Estimates from a network trained on simulations for materials that may not exist (not calculations).

Formula	Space group	Functional	Interband ε2 (0.75 eV)
PdSnTe	Pbam	ML-r²SCAN	23.4
Ti3Co2Si4	C2/m	ML-r²SCAN	44.5
Sr4In3Ge	Pmm2	ML-r²SCAN	10.4
Y8Sb3Te4S	R-3m	ML-r2SCAN+rVV10	17.6